# Learned estimates of DFT results for materials that may not exist (not simulated directly)

With ML-r2SCAN+rVV10 with HSE06 band edges, we obtain for Sb(0001) on LaAlO3(10−10) (rhombohedral perovskite structure) a Schottky barrier to the conduction band of 2.2 eV.

With ML-r2SCAN+rVV10 with HSE06 band edges, we obtain for baddeleyite-type ZrO2 (001) covered by Ce (001) a Schottky barrier to the conduction band of 0.8 eV.

With ML-r2SCAN+rVV10 with HSE06 band edges, we obtain for YOF (0001) covered by Fe (110) a Schottky barrier to the conduction band of 2.7 eV.

With ML-r2SCAN+rVV10 with HSE06 band edges, we obtain for NaTaO3 (010) covered by TiAl (101) a Schottky barrier to the conduction band of 0.0 eV.

With ML-r2SCAN+rVV10 with HSE06 band edges, we obtain for BeAl2O4 (100) covered by NiAl (110) a Schottky barrier to the conduction band of 4.8 eV.

With ML-r2SCAN+rVV10 with HSE06 band edges, we obtain for CaTiO3 (100) covered by Tl (0001) a Schottky barrier to the conduction band of 0.2 eV.

Calculations on Al2SiO5 (001) covered by Rh (111) with ML-r2SCAN+rVV10 with HSE06 band edges yield a Schottky barrier to the conduction band of 4.0 eV.

Calculations on Na2O (110) covered by Ir (001) with ML-r2SCAN+rVV10 with HSE06 band edges yield a Schottky barrier to the conduction band of 1.0 eV.

Calculations on La(001) on BaF2(111) (fluorite structure) with ML-r2SCAN+rVV10 with HSE06 band edges yield a Schottky barrier to the conduction band of 1.5 eV.

Calculations on LiGaO2 (100) covered by Pt (001) with ML-r2SCAN+rVV10 with HSE06 band edges yield a Schottky barrier to the conduction band of 2.2 eV.

Calculations on Cd(0001) on BaO-ended BaSnO3(001) (cubic perovskite structure) with ML-r2SCAN+rVV10 with HSE06 band edges yield a Schottky barrier to the conduction band of -0.1 eV.

Calculations on Si2N2O (110) covered by Cu (001) with ML-r2SCAN+rVV10 with HSE06 band edges yield a Schottky barrier to the conduction band of 4.2 eV.

Calculations on SrMoO4 (112) covered by TiN (001) with ML-r2SCAN+rVV10 with HSE06 band edges yield a Schottky barrier to the conduction band of 0.5 eV.

With ML-r2SCAN+rVV10 with HSE06 band edges, we obtain for Si2N2O (110) covered by Ni (001) a Schottky barrier to the conduction band of 4.2 eV.

Calculations on Li2O (110) covered by Os (0001) with ML-r2SCAN+rVV10 with HSE06 band edges yield a Schottky barrier to the conduction band of 3.7 eV.

With ML-r2SCAN+rVV10 with HSE06 band edges, we obtain for YF3 (001) covered by Zr (0001) a Schottky barrier to the conduction band of 3.1 eV.

With ML-r2SCAN+rVV10 with HSE06 band edges, we obtain for LiYF4 (101) covered by Ca (111) a Schottky barrier to the conduction band of 2.1 eV.

Calculations on zinc blende-type SiC (110) covered by AgMg (110) with ML-r2SCAN+rVV10 with HSE06 band edges yield a Schottky barrier to the conduction band of 0.7 eV.

Calculations on TiO2-terminated BaTiO3 (001) covered by Rh (001) with ML-r2SCAN+rVV10 with HSE06 band edges yield a Schottky barrier to the conduction band of 0.4 eV.

Calculations on CdF2 (111) covered by TiAl (101) with ML-r2SCAN+rVV10 with HSE06 band edges yield a Schottky barrier to the conduction band of 0.1 eV.

With ML-r2SCAN+rVV10 with HSE06 band edges, we obtain for SrMoO4 (001) covered by V (110) a Schottky barrier to the conduction band of 0.7 eV.

Calculations on Pt(111) on Y2O3(110) (bixbyite structure) with ML-r2SCAN+rVV10 with HSE06 band edges yield a Schottky barrier to the conduction band of 3.1 eV.

With ML-r2SCAN+rVV10 with HSE06 band edges, we obtain for LaOBr (001) covered by Ru (0001) a Schottky barrier to the conduction band of 1.5 eV.

With ML-r2SCAN+rVV10 with HSE06 band edges, we obtain for TiO2-terminated BaTiO3 (001) covered by Au (001) a Schottky barrier to the conduction band of 0.4 eV.